A fitted model's guesses for materials that may not exist (not simulated directly).

ML-r2SCAN run on Rh4PdLa2Ge3 (space group P4/mmm, no. 123) finished: density = 9.1 g/cm³
ML-r2SCAN run on KC2O2N5 (space group P-1, no. 2) finished: density = 2.0 g/cm³
ML-r2SCAN run on Mg6Zn5Sn (space group Immm) finished: density = 4.4 g/cm³
ML-r²SCAN+rVV10 run on CaYAgSe3 (space group P21/m) finished: density = 5.3 g/cm³